Estimates for ideal, clean interfaces

formula  method  separation work [J m-2]
Pna21 CdP2(100) on P-3m1 Pr2O3(01-11)  ML-estimated r2SCAN+rVV10  0.75